Per our discussion, Fe1.91Nb0.0512I0.0027O3 has an ML-estimated index n of 2.73.